The following values are all machine-learning estimates of the named functional's results, rather than calculations or measurements. Some random noise has been added.

The binding energy of the complex (neutral pair from neutral constituents, isolated defects minus complex) obtained with surrogate HSE06 for palladium in an interstitial position complexed with bismuth substituting for aluminum in rhombohedral LaAlO3 (R-3c) is about 1.60 eV.
Within surrogate HSE06, the binding energy for neutral pair from neutral constituents (positive if bound) for the fluorine–vacancy complex (Fᵢ–Va_Ti) in anatase (titanium(IV) oxide) comes to 1.5 eV.
For reference, the surrogate HSE06 binding energy for neutral pair from neutral constituents (isolated defects minus complex) for a complex of Mn in an interstitial position and F in an interstitial position (Mn_i–F_i) in tetragonal tin(II) oxide is 1.0 eV.
The value we adopt for the surrogate HSE06 binding energy for neutral pair from neutral constituents (energy cost of separating the pair) of a vacancy of Hf next to W on Hf's site in HfSiO4 (I41/amd) is 4.4 eV.
The surrogate HSE06 association energy for neutral defects (positive means attraction) for sulfur on the arsenic site paired with cobalt on the gallium site in CuAu-I ordered In₀.₅Ga₀.₅As (No. 115, ordered alloy structure) is 0.6 eV.
Evaluating the binding energy (positive if bound) for neutral defects for P on O's site next to interstitial Ag in Si2N2O (Cmc21) with surrogate HSE06 gives 3.43 eV.
When a complex of a F substitutional on O and an interstitial Ta atom (F_O–Taᵢ) in C-type yttrium oxide is treated with surrogate HSE06, the binding energy (positive if they attract) (between neutral defects) is -0.9 eV.
Surrogate HSE06 | a defect pair of phosphorus on the hafnium site and carbon on the oxygen site (P_{Hf}–C_{O}) in ferroelectric orthorhombic HfO2 | association energy for neutral pair from neutral constituents (energy cost of separating the pair) | 5.1 eV
Method: surrogate HSE06; property: association energy for neutral defects (isolated defects minus complex); structure: the C-Cu pair (C_O–Cuᵢ) in rutile GeO₂ (P4₂/mnm, No. 136); value: 3.1 eV.
The surrogate HSE06 prediction for the pair binding energy (neutral defects, positive = bound) of a Cl–Mo defect pair (Cl_{N}–Mo_{i}) in aluminium nitride (AlN) is 0.7 eV.
Going by surrogate HSE06, the binding energy Eb (> 0 is attractive) for neutral pair from neutral constituents for a hafnium–nickel defect pair (Hf_{Sc}–Niᵢ) in cubic Sc₂O₃ should be 0.27 eV.
System: the Si_O-Pt_i associate in cubic yttrium oxide; functional: surrogate HSE06; E_bind (positive if bound) for neutral defects: about 5.08 eV.
The surrogate HSE06 E_bind (neutral defects, energy cost of separating the pair) for the Si_N-Li_B complex in h-boron nitride (P6_3/mmc) is 5.3 eV.
Question: For Sn on Zn's site next to Zr on Zn's site in zinc-blende ZnSe (F-43m), what is the complex binding energy (> 0 is attractive) for neutral defects in surrogate HSE06? Answer: 0.9 eV.
When Bi on Si's site next to interstitial Zr in 3C-SiC (F-43m) is treated with surrogate HSE06, the binding energy (positive if they attract) (between neutral defects) is 0.3 eV.
Property: E_bind (positive if bound) for neutral pair from neutral constituents; system: bromine substituting for oxygen complexed with carbon substituting for oxygen (Br_O–C_O) in cubic scandium(III) oxide (Ia-3, no. 206); surrogate HSE06 value: 3.87 eV.
For reference, the surrogate HSE06 binding energy of the complex for neutral defects (> 0 is attractive) for a pair made of an interstitial nickel atom and arsenic on the oxygen site in zircon-type HfSiO₄ is about 5.00 eV.
